Approximate values from a learned model:

ML-DFT (PBEsol) gives Y4ScAl5 (space group P4/mmm) a ρ(300 K) of 27.4 μΩ-cm.
ML-DFT (r2SCAN) gives BaIr2Zn2 (space group No. 139) a ρ(300 K) of 38.2 μΩ-cm.
ML-PBEsol + SOC gives CoThZn (space group No. 189) a ρ(300 K) of 57 μΩ-cm.
ML-DFT (r2SCAN) predicts that La5ErAl2Si6 (space group Cmmm) has a ρ(300 K) of 69 μΩ-cm.
ML-PBEsol + SOC gives Ba2PdZn4Si3 (space group P4/mmm) a ρ(300 K) of 36.7 μΩ-cm.
ML-DFT (r2SCAN) predicts that GaMg2 (space group No. 190) has a ρ(300 K) of 30.8 μΩ-cm.
ML-DFT (r2SCAN) gives GaN2Ti3 (space group No. 194) a ρ(300 K) of 68 μΩ-cm.
ML-DFT (r2SCAN) predicts that B2CTa3 (space group No. 65) has a ρ(300 K) of 26.3 μΩ-cm.